compound; space group; system; theory; defect formation energy [eV]
TaMo2B2; Cmmm; Vac_{Mo}[0] center, molybdenum-rich environment; ML-r2SCAN meta-GGA; 2.64